Output of a DFT surrogate (not simulated directly).

formula, symmetry, theory, binding energy of the electron polaron [meV]
Sc2BiAsO6, P21/m, ML-r2SCAN meta-GGA, 151